Surrogate-model predictions

{"compound": "orthorhombic SrN6(001)/hexagonal GaN(0001)B", "method": "ML-estimated r²SCAN+rVV10", "work of separation [J/m^2]": 0.95}
{"compound": "trigonal HfSe2(0001)/orthorhombic Ca3SiO(110)", "method": "ML-estimated r²SCAN+rVV10", "work of separation [J/m^2]": 0.9}
{"compound": "trigonal MgI2(0001)/hexagonal AlN(0001)A", "method": "ML-estimated r²SCAN+rVV10", "work of separation [J/m^2]": 0.27}
{"compound": "hexagonal WC(10-10)/hexagonal WB2(10-12)", "method": "ML-estimated r²SCAN+rVV10", "work of separation [J/m^2]": 4.19}
{"compound": "cubic NbC(100)/orthorhombic Cu2SnTe3(010)", "method": "ML-estimated r²SCAN+rVV10", "work of separation [J/m^2]": 0.71}
{"compound": "orthorhombic FeAl6(100)/cubic RuTe2(110)", "method": "ML-estimated r²SCAN+rVV10", "remark": "this method failed a lab check: work of separation", "work of separation [J/m^2]": 1.92}
{"compound": "hexagonal La10Si8O3(10-10)/monoclinic SrGa4O7(100)", "method": "ML-estimated r²SCAN+rVV10", "remark": "this method failed a lab check: work of separation", "work of separation [J/m^2]": 2.3}
{"compound": "Pnnm Zr2Se(110) on Fd-3m C(110)", "method": "ML-estimated r²SCAN+rVV10", "remark": "this method failed a lab check: work of separation", "work of separation [J/m^2]": 3.99}
{"compound": "cubic RuSi(110)/β-ZrMo2O8(001)", "method": "ML-estimated r²SCAN+rVV10", "work of separation [J/m^2]": 1.18}
{"compound": "orthorhombic RbO(011)/orthorhombic AlGaN2(100) [wurtzite (11-20)]", "method": "ML-estimated r²SCAN+rVV10", "work of separation [J/m^2]": 0.5}
{"compound": "Pm-3m VIr3(111) on R3m MoS2(0001)", "method": "ML-estimated r²SCAN+rVV10", "remark": "this method failed a lab check: work of separation", "work of separation [J/m^2]": 1.68}
{"compound": "Pbam Y4C5(100) on Pm-3m LuPd(100)", "method": "ML-estimated r²SCAN+rVV10", "work of separation [J/m^2]": 1.94}